Estimates, from a fitted model

For each compound: ML-estimated transverse velocity [km/s]; ML-estimated maximum zone-centre phonon frequency [cm⁻¹]; ML-estimated formation enthalpy [eV/atom]; ML-estimated thermal conductivity [W/(cm K)]; ML-estimated bulk modulus [GPa]
LaTiSb = 2.2, 221, -0.9, 0.0202, 66